Surrogate-model predictions

Calculations on the complex formed by the vanadium interstitial and a fluorine-on-nitrogen substitution in h-boron nitride (space group P6_3/mmc, No. 194) with ML-HSE06 (remark: shallow levels aren't counted) yield a (+2/+1) double donor level above the valence band of 1.26 eV.
With ML-HSE06, we obtain for Mg occupying one Si site as a nearest neighbour of Ga substituting for Si in c-Si (remark: shallow levels aren't counted) a ε(0/-1) referenced to the valence band edge of 0.44 eV.
With surrogate DFT-HSE06, we obtain for interstitial Li next to interstitial vanadium (V, which isn't a vacancy) in zinc-blende AlAs (space group F-43m) (remark: shallow levels aren't counted) a transition level above valence band (+1/0) of 1.94 eV.
Calculations on C on O's site next to a vacancy of O in cubic Y2O3 with estimated HSE06 (remark: shallow levels aren't counted) yield a ε(0/-1) − E_V of 4.01 eV.
With surrogate HSE06, we obtain for a single Co interstitial paired with the Bi-on-C substitution at nearest-neighbour distance in diamond (remark: shallow levels aren't counted) a +2/+1 thermodynamic level (from VBM) of 1.95 eV.
Calculations on substitutional W on the Ge sublattice next to an extra, interstitial F atom in quartz-type GeO2 with estimated HSE06 (remark: shallow levels aren't counted) yield a transition level for +1/0 relative to the VBM of 3.65 eV.
Calculations on B on La's site next to a vacancy of La in rhombohedral LaAlO3 with ML-HSE06 (remark: shallow levels aren't counted) yield a position of the +1/0 level above the VBM of 0.45 eV.
With ML-estimated HSE06, we obtain for a vacancy of Ge next to interstitial Cl in diamond-cubic Ge (space group Fd-3m) (remark: shallow levels aren't counted) a position of the 0/-1 level above the VBM of 0.2 eV.
Calculations on C at an interstitial site with Na at a site normally held by Ga as its nearest neighbour in β-Ga2O3 with estimated HSE06 (remark: shallow levels aren't counted) yield a 0/-1 charge-state transition energy above the VBM of 3.37 eV.
Calculations on As substituting for O next to a Cl interstitial in wurtzite BeO with ML-estimated HSE06 (remark: shallow levels aren't counted) yield a transition level above valence band (+1/0) of 2.83 eV.
Calculations on a Na atom at an interstitial site beside Ba in place of one Zr atom in monoclinic ZrO2 with ML-predicted HSE06 (remark: shallow levels aren't counted) yield a position of the +1/-1 level above the VBM of 1.45 eV.
Calculations on Zn on La's site next to interstitial Co in hexagonal La2O3 with ML-estimated HSE06 (remark: shallow levels aren't counted) yield a thermodynamic charge transition level (+4/+3) from the valence band of 0.36 eV.